Machine-learned estimates follow: all values approximate what the named method would give, and none is a calculation or measurement. Some random noise has been added.

Property: trap binding energy (last interstitial only, all species neutral, positive if trapped); system: the defect in silicon made by adding the Zr interstitial to a single As2V defect; ML-HSE06 value: 2.6 eV.
If you need the pairing energy (isolated neutral defects minus neutral pair, positive if bound) for a single vanadium atom replacing Si and substitutional Li on the Si site in adjacent positions in the SiGe (F-43m) lattice, ML-HSE06 gives 1.4 eV.
ML-HSE06 binding energy (cost of moving the two defects far apart, all species neutral) for a single Nb atom replacing Si and one Zr atom in place of a host Si atom side by side in SiGe, ordered as zinc blende (the real alloy is random): about 0.28 eV.
As for the Bi(0001)/YVO4(100) (zircon structure) stack with a sheet density of 9.7e14 C atoms per cm² between the layers (remark: this method failed a lab check: a work of adhesion's change between two substrates), the film-substrate work of separation (including relaxation, with the impurity remaining on the surface where it is more stable) with ML-r2SCAN+rVV10 comes out at 0.16 J/m2.
Within ML-HSE06, the association energy (energy released on pairing, with all species neutral) for a complex of Ga substituting for N and the Ag interstitial at nearest-neighbour separation in orthorhombic Si2N2O comes to about 3.5 eV.
The binding energy (cost of moving the two defects far apart, all species neutral) for the Ag interstitial and Cr on the Al sublattice in adjacent positions in the zinc-blende AlAs lattice, according to ML-HSE06, is 0.5 eV.
The value we adopt for the ML-r2SCAN relaxed interfacial work of separation of the Co(0001)-on-N-ended δ-MoN-type MoN(11-20) interface carrying 2.7 atoms/nm² of H (remark: not checked against measurements) is 2.49 J/m².
The total binding energy (neutral cluster relative to all its separate neutral parts, positive if bound) obtained with ML-HSE06 for a vacancy with one S and one P on neighbouring lattice sites in germanium is 3.61 eV.
